Surrogate-model predictions

Crystal & Method & Remark & Work of separation W$_{sep}$ [J/m²] \\
\hline
Ta$_2$C(0001)/Co$_2$Al$_9$(101) interface & surrogate r2SCAN+rVV10 & - & 4.48 \\
Ti(0001) on La-ended La2SiO5(010) (X1 oxyorthosilicate structure) & surrogate r2SCAN+rVV10 & this method failed a lab check: a work of adhesion's change between two substrates & 1.84 \\
Ti$_3$InN(110)/Zr$_3$Te(101) interface & surrogate r2SCAN+rVV10 & - & 2.99 \\
Mo$_2$C(010)/Al(110) interface & surrogate r2SCAN+rVV10 & - & 3.96 \\
Pb$_2$ZrTiO$_6$(110) [perovskite (100)]/LuNbO$_4$(010) interface & surrogate r2SCAN+rVV10 & - & 0.96 \\
Ce(001) on Y2Si2O7(110) (thortveitite structure) & surrogate r2SCAN+rVV10 & this method failed a lab check: a work of adhesion's change between two substrates & 1.28 \\
Pbcn Mo2C(101) on Fm-3m Cs2PtCl6(111) & surrogate r2SCAN+rVV10 & this method failed a lab check: work of separation & 1.53 \\
Ta$_3$S$_2$(010)/ZrSi$_2$(010) interface & surrogate r2SCAN+rVV10 & - & 1.52 \\
TiRe(110)/NiSb(10$\bar{1}$0) interface & surrogate r2SCAN+rVV10 & - & 2.72 \\
Fm-3m HfC(100) on Fm-3m NbN(100) & surrogate r2SCAN+rVV10 & - & 4.02 \\
P42/mnm NiF2(100) on I41/amd HfSiO4(110) & surrogate r2SCAN+rVV10 & - & 1.97 \\
I4/mmm Sr4P2O(001) on P-3m1 MgBr2(0001) & surrogate r2SCAN+rVV10 & - & 0.27 \\